| compound | functional | remark | Young's modulus of elasticity [GPa] |
|---|---|---|---|
| amorphous Ta0.82Si0.18O0.699N1.141 | ML-r2SCAN+rVV10 | a learned potential made the glass | 148 |
| amorphous Zr57Ir43 | ML-r²SCAN | a learned potential made the glass; the modulus is about 15% above a fully relaxed glass's | 101 |
| amorphous Al47Mg31Zr22 oxynitride with 11% N | ML-r2SCAN+rVV10 | a learned potential made the glass | 139 |
| amorphous Hf43Ta31Al23Sc3 oxide | ML-r2SCAN+rVV10 | a learned potential made the glass | 130 |
| amorphous Si56B30Co14 oxynitride with 12% N | ML-r2SCAN+rVV10 | a learned potential made the glass | 64 |
| amorphous La0.42Hf0.31Zr0.27O0.716N0.716 | ML-r2SCAN+rVV10 | a learned potential made the glass | 105 |
| amorphous In42Te58 | ML-r2SCAN+rVV10 | a learned potential made the glass | 28.2 |
| amorphous Ge26As10Se64 | ML-r2SCAN+rVV10 | a learned potential made the glass | 15.4 |
| amorphous As25Te69Sb6 | ML-r2SCAN+rVV10 | a learned potential made the glass | 19.6 |
| amorphous 78.3GeO2-8.7Al2O3-13SnO2 (mol%) | ML-r2SCAN+rVV10 | a learned potential made the glass | 62 |
| amorphous Si0.81B0.19O0.953N0.635 | ML-r2SCAN+rVV10 | a learned potential made the glass | 119 |
| amorphous W83H17 (1.953 g/cm3) | ML-r2SCAN+rVV10 | a learned potential made the glass | 215 |